Estimated by a model fitted to DFT

crystal, space group, system, method, remark, result
zinc-blende CdTe, F-43m, complex of Ag on the Cd site and Zn on the Cd site, surrogate HSE06, -, neutral-state association energy 0.06 eV
monoclinic HfO2, P21/c, complex of interstitial hafnium and an O_i interstitial, estimated HSE06, shallow levels aren't counted, thermodynamic 0/-1 level above the valence band 5 eV
zinc-blende BN, -, nearest-neighbour configuration of the S_N substitutional defect and Cl substituting for N, ML-HSE06, shallow levels aren't counted, distance of the +3/+1 level below the conduction band 1.69 eV
Al2O3, -, "interstitial Pt atom with charge +1, corundum", ML-r2SCAN, -, energy barrier for diffusion (excluding formation) 1.76 eV
zinc-blende GaAs, -, Fe_i carrying total charge 0, ML-predicted r2SCAN, -, hopping barrier for long-range diffusion 0.49 eV
β-Si3N4, P63/m, Mg_Si-Mn_Si pair, surrogate HSE06, -, pair binding energy at total charge 0 1.02 eV
3C-SiC, F-43m, Sn on Si's site next to interstitial Be, ML-predicted HSE06, shallow levels aren't counted, +2/0 level relative to the VBM 2.09 eV
wurtzite GaN, -, Fe_Ga-Ti_Ga pair, estimated HSE06, shallow levels aren't counted, +1/0 charge-state transition energy above the VBM 2.11 eV